Estimated by a model fitted to DFT

With ML-r²SCAN+rVV10, we obtain for the hexagonal LaCu₂ (101̄0)/chalcopyrite AgAlTe₂ (110) interface (remark: this method failed a lab check: work of separation) an interface separation energy of 1.47 J m⁻².
With ML-r²SCAN+rVV10, we obtain for the hexagonal Nb₃S₄ (101̄0)/monoclinic SrGa₄O₇ (001) interface (remark: this method failed a lab check: work of separation) an interface separation energy of 1.53 J m⁻².
Calculations on the cubic Ca (110)/orthorhombic YF₃ (010) interface with ML-r²SCAN+rVV10 (remark: this method failed a lab check: work of separation) yield an interface separation energy of 0.56 J m⁻².
Calculations on R-3m KPrO2(0001) on Pnma InSbS3(001) with ML-r²SCAN+rVV10 yield an interface separation energy of 0.56 J m⁻².
With ML-r²SCAN+rVV10, we obtain for Ti (0001) on top of HfGeO₄ (112) (remark: this method failed a lab check: a work of adhesion's change between two substrates) a work of interfacial separation per unit area of 3.95 J m⁻².
With ML-r²SCAN+rVV10, we obtain for the tetragonal Nb₃Si₂ (100)/orthorhombic WP₂ (021) interface an interface separation energy of 3.48 J m⁻².
With ML-r²SCAN+rVV10, we obtain for the MgCu2-type HfMo₂ (111)/hexagonal Ru (0001) interface an interface separation energy of 5.86 J m⁻².
Calculations on the cubic RuAl (100)/bcc Cr (111) interface with ML-r²SCAN+rVV10 yield an interface separation energy of 6.25 J m⁻².
With ML-r²SCAN+rVV10, we obtain for the CsCl-type ErMg (111)/antifluorite Na₂Te (111) interface (remark: this method failed a lab check: work of separation) an interface separation energy of 0.89 J m⁻².
Calculations on the kesterite-type Cu₂ZnSnS₄ (100)/tetragonal Ga₂AsP (001) [zincblende (100)] interface with ML-r²SCAN+rVV10 yield an interface separation energy of 0.88 J m⁻².
With ML-r²SCAN+rVV10, we obtain for the hexagonal Ta₂AlC (0001)/palmierite-type Ba₃V₂O₈ (011̄2) interface (remark: this method failed a lab check: work of separation) an interface separation energy of 1.11 J m⁻².
With ML-r²SCAN+rVV10, we obtain for the tetragonal Mo₂B (001)/rhombohedral Ni₃S₂ (101̄1) interface an interface separation energy of 3.87 J m⁻².
Calculations on the body-centered cubic Ta (100)/cubic InAs (110) interface with ML-r²SCAN+rVV10 (remark: this method failed a lab check: work of separation) yield an interface separation energy of 2.86 J m⁻².
With ML-r²SCAN+rVV10, we obtain for the hexagonal Cr₂AlC (0001)/tetragonal CuAu (001) interface an interface separation energy of 3.94 J m⁻².
Calculations on the cubic Ir (110)/cubic Ca (100) interface with ML-r²SCAN+rVV10 yield an interface separation energy of 3.65 J m⁻².
With ML-r²SCAN+rVV10, we obtain for the fcc Cu (100)/tetragonal MgF₂ (110) interface (remark: this method failed a lab check: work of separation) an interface separation energy of 0.6 J m⁻².
Calculations on the tetragonal Y₂BiO₂ (103)/cubic TiRu (111) interface with ML-r²SCAN+rVV10 yield an interface separation energy of 2.4 J m⁻².
With ML-r²SCAN+rVV10, we obtain for the tetragonal Nb₃Si₂ (110)/monoclinic MgV₂O₆ (001) interface (remark: this method failed a lab check: work of separation) an interface separation energy of 2.67 J m⁻².
Calculations on the orthorhombic Ti₃B₄ (001)/cubic Yb (110) interface with ML-r²SCAN+rVV10 yield an interface separation energy of 1.59 J m⁻².
Calculations on the hexagonal Be (0001)/orthorhombic PdF₄ (110) interface with ML-r²SCAN+rVV10 (remark: this method failed a lab check: work of separation) yield an interface separation energy of 5.38 J m⁻².
With ML-r²SCAN+rVV10, we obtain for Cmcm TlI(001) on F-43m LiZnP(110) an interface separation energy of 0.58 J m⁻².
With ML-r²SCAN+rVV10, we obtain for the cubic YH₂ (111)/monoclinic TaSb₂ (101̄) interface an interface separation energy of 1.53 J m⁻².
Calculations on Rh (001) on top of YAlO₃ (001) with ML-r²SCAN+rVV10 (remark: this method failed a lab check: a work of adhesion's change between two substrates) yield a work of interfacial separation per unit area of 1.81 J m⁻².
Calculations on the orthorhombic VB (001)/rhombohedral PdCoO₂ (011̄2) interface with ML-r²SCAN+rVV10 yield an interface separation energy of 3.18 J m⁻².